# A fitted model's guesses for possibly hypothetical materials

Ti-Ni compound TiNi3 in P-6m2, (0001) slab
functional: ML-r2SCAN
adsorption energy of OH by r2SCAN: -1.4 eV

In0.125Al0.8125Ga0.0625Sb/GaSb on InAs(001)
functional: ML-HSE06 with spin–orbit coupling
remark: this method failed a lab check
hole barrier from the first layer into the second: -0.3 eV

Sc4V2O11 (scandium vanadium oxide) in Cm
functional: ML-HSE06
electronic permittivity: 4.2

Ir2P–β-Ga2O3(-201) interface
functional: ML-r2SCAN with HSE06 band edges
remark: this method failed a lab check
electron barrier: 0.5 eV

silicon scandium oxynitride glass (Sc/(Si+Sc) = 0.29, N/(N+O) = 0.32)
functional: ML-r2SCAN
remark: a learned potential made the glass
static dielectric constant: 9

GaZnAsS (11-20) surface in R3m
functional: ML-r2SCAN+rVV10
ionization energy: 5.5 eV

Sr2Ge2Se5 in P21/c, Al_Se center
functional: ML-r2SCAN+rVV10 with HSE06 band edges
remark: further charges may be stable
transition level above valence band (0/-1): 1.5 eV

MgCdGa4S8 (magnesium cadmium gallium sulfide) in P-4
functional: ML-r2SCAN
electronic permittivity: 5.1

ZnBr2 (zinc(II) bromide) in P-3m1
functional: ML-r2SCAN+U+rVV10
predicted band gap: 3.7 eV

LaScO3/YLuO3 interface, strained to CaSnO3 (001)
functional: an ML model of a dielectric-dependent hybrid with spin–orbit coupling
remark: this method failed a lab check
electron barrier from the first layer into the second: 0.6 eV

Cd3Te2Se in Cc, F_Te center
functional: ML-r2SCAN+rVV10 with HSE06 band edges
remark: further charges may be stable
transition level above valence band (0/-1): 1.3 eV

Y5GaTe4 (yttrium gallium telluride) in I4/m, (001) slab
functional: ML-r2SCAN+rVV10
work function: 3.2 eV

ScMoB4 (scandium molybdenum boride) in P6/mmm
functional: ML-r2SCAN
phonon-limited resistivity at 300 K: 12 μΩ cm

cubic InSb(100) covered by fcc Co(100)
functional: ML-r2SCAN+rVV10
remark: this method failed a lab check
work of separation: 2.3 J/m²

perovskite YScO3(100) covered by orthorhombic ThS2(001), lattice match 2
functional: ML-r2SCAN+rVV10 with HSE06 band edges
valence offset (film less substrate): 2.3 eV

P42/mnm RuO2(101) on P63/mmc MoS2(0001), fit 2
functional: ML-r2SCAN+rVV10
remark: this method failed a lab check
work of separation: 0.4 J/m²

CsIn3Cl8 (cesium indium chloride) in P-3m1, (10-11) slab
functional: ML-r2SCAN+rVV10
ionization energy: 6.8 eV

VGaTe4 (vanadium gallium telluride) in Cmc21
functional: ML-GW (G0W0 from HSE06)
predicted band gap: 0.8 eV

La3CoRu in P21/m
functional: ML-r2SCAN
plasma frequency: 1.9 eV

CaS2 (calcium disulphide) in Pa-3
functional: ML-r2SCAN
shear modulus: 16 GPa

Zn5Ga12O8H8Se12Cl2 in P-3m1
functional: ML-HSE06+D3
predicted band gap: 2.2 eV

La2CoB10 (lanthanum cobalt boride) in Pbam
functional: ML-r2SCAN
bulk modulus: 185 GPa

V-Rh-Pd compound V2Rh3Pd in Cmmm, (021) slab
functional: ML-r2SCAN
surface energy: 2.4 J/m2

Be16Hf15TiN32 (beryllium hafnium titanium nitride) in P-4m2, (001) slab
functional: ML-r2SCAN
surface energy: 1.6 J/m2